All values below are estimates from a machine-learned model of what the named method would give, not calculations or measurements. Some random noise has been added.

Q: What is the ML-HSE06 defect-pair binding energy for Mg at a site normally held by Ge adjacent to the Ag interstitial in Ge (remark: all defects neutral)? A: about 2.3 eV.
Checked the ML-HSE06 defect-pair binding energy for substitutional F in the first coordination shell of one In atom in place of a host Si atom in Si (remark: all defects neutral) and got 2.0 eV.
We consider S on the Ge sublattice and substitutional Sn on the Si site on neighbouring sites in SiGe (remark: all defects neutral), for which the ML-HSE06 defect-pair binding energy is 0.88 eV.
For the Sb(0001)/B-ended ScB2(11-21) (aluminium diboride structure) interface after the addition of 1.3e15 atoms/cm² of Cl (remark: not checked against measurements), the ML-r2SCAN work of separation is about 0.9 J/m2.
Method: ML-r2SCAN+rVV10; property: relaxed film-substrate work of separation; structure: the TiN(001)/TaN-ended ε-Fe2N-type Ta2N(-12-11) boundary decorated with 2.0 atoms of B per square nanometre (remark: this method has passed no lab check, and failed one on pairs that react); value: 3.1 J/m2.
For the interfacial segregation energy for substitutional N at an interface site in the TaGe2/Ge(110) stack (remark: an idealized interface), the ML-r2SCAN value is about -2.9 eV.
If ML-r2SCAN+rVV10 is used for the Cr(110)/TiB(101) (FeB structure) interface with 2.9 S atoms per square nanometre (remark: this method has passed no lab check, and failed one on pairs that react), the resulting relaxed work of separation (cost per unit area of detaching the film, with the impurity on the more favourable face) is about 2.11 J/m².
At the ML-r2SCAN level, the bulk-to-interface segregation energy for the Be_Si substitutional defect at the interface between ZrGe (FeB type) and SiGe(110) (remark: an idealized interface) is -1.5 eV.
Here the interfacial segregation energy for one B atom in an interstitial position at the junction of Cu (fcc) and Si(001) (remark: an idealized interface) is given by ML-r2SCAN as -3.22 eV.
